Machine-learning estimates, not calculations

Calculations on a film of η′-Cu₆Sn₅ (100) on antifluorite Na₂Te (110) with ML-estimated r2SCAN+rVV10 (remark: this method failed a lab check: work of separation) yield a separation work of 0.74 J/m².
With ML-estimated r2SCAN+rVV10, we obtain for a film of cubic ZrMo₂ (110) on hexagonal Ti₂GaC (0001) a separation work of 3.93 J/m².
Calculations on a film of cubic Ir (100) on Heusler Co₂FeGa (100) with ML-estimated r2SCAN+rVV10 yield a separation work of 5.99 J/m².
Calculations on a film of fcc Rh (110) on B2 VTc (111) with ML-estimated r2SCAN+rVV10 yield a separation work of 6.06 J/m².
With ML-estimated r2SCAN+rVV10, we obtain for a film of CsCl-type PrHg (110) on cubic Ge (111) (remark: this method failed a lab check: work of separation) a separation work of 1.91 J/m².
Calculations on a film of cubic TaN (100) on β′-TaRu (101) with ML-estimated r2SCAN+rVV10 yield a separation work of 4.12 J/m².
With ML-estimated r2SCAN+rVV10, we obtain for a film of wurtzite CuI (101̄0) on wurtz-stannite Cu₂ZnSiS₄ (010) a separation work of 0.25 J/m².
With ML-estimated r2SCAN+rVV10, we obtain for a Pd (111) coating on Sn-terminated orthorhombic perovskite-type SrSnO₃ (010) (remark: this method failed a lab check: a work of adhesion's change between two substrates) an ideal work of separation (W_sep) of 1.8 J/m².
Calculations on Pm-3m YbPd(110) on Pbcn Mo2C(111) with ML-estimated r2SCAN+rVV10 yield a separation work of 2.72 J/m².
With ML-estimated r2SCAN+rVV10, we obtain for a film of rutile IrO₂ (110) on rhombohedral Ti₈C₅ (011̄2) a separation work of 5.16 J/m².
Calculations on Fm-3m Ir(110) on F-43m AlP(100) with ML-estimated r2SCAN+rVV10 (remark: this method failed a lab check: work of separation) yield a separation work of 4.13 J/m².
Calculations on I4/m Zr5Te4(110) on I4/mmm TiGa3(001) with ML-estimated r2SCAN+rVV10 yield a separation work of 1.75 J/m².